# ML estimates for possibly hypothetical materials

ML-r2SCAN gives BiS3Sc4 (Pm-3m) an interband ε2 (1 eV) of 11.
ML-r2SCAN predicts that AlMn5 (Cmmm) has an interband ε2 (1 eV) of 33.